Estimated by a model fitted to DFT

## I4/mcm Hf2Si(001) on Pm-3m ThRh3(100)
ML-predicted r2SCAN+rVV10 results
separation work: 6.5 J/m²